Machine-learning estimates, not calculations

## polar orthorhombic hafnium(IV) oxide, aluminum hopping between interstitial positions, -1 charge state
estimated DFT-HSE06 results
migration barrier: 1.61 eV

## 3C-carborundum in F-43m, #216, Ge_C–Sn_C
estimated DFT-HSE06 results
remark: shallow levels aren't counted
donor level (+/0) above Ev: 0.95 eV